Output of a DFT surrogate.

Compound & Symmetry & Method & Estimated E_gap [eV] \\
\hline
C12H10Cu2Cl4O8 & P21/c & ML-HSE06 & 3.0 \\
C₂₂H₂₄N₄O₈ & P1̄ & ML-HSE06 & 3.2 \\
Hg₈Nb₇O₁₉(AsO₇)(O₂)₃ & P1 & ML-G0W0 with spin-orbit coupling & 3.1 \\
Ra₆CrRh₃N₁₄ & I4/mmm & ML-HSE06 & 0.0 \\
La₃CoO & Pnma & ML-HSE06 & 0.0 \\
Ba₃Mn₂TeO₉ & R3m & ML-HSE06 & 2.8 \\
Sr₃LuYS₆ & R3̄c & ML-HSE06 & 3.5 \\
Mg₃Bi₄O₁₂P₂ & P3 & ML-HSE06 & 2.9 \\
Cu₆TaVS₈ & C2/c & ML-HSE06 & 2.2 \\
KInSe2 & I-42d & ML-HSE06 with spin-orbit coupling & 2.1 \\
Ba3Y4Hf3Sc2O18 & P21 & ML-PBE0 & 6.4 \\
BaMgB₂O₅ & P1̄ & ML-HSE06 & 6.4 \\
FrLu(BH4)4 & I41/a & ML-HSE06 & 7.5 \\
Cs₄Ac₃Ge₂BiS₁₂ & P1 & ML-HSE06 & 3.2 \\
SrY₆Ge₂ & P4/mmm & ML-HSE06 & 0.0 \\
SiSb₂O₇ & P1 & ML-G0W0 with spin-orbit coupling & 4.2 \\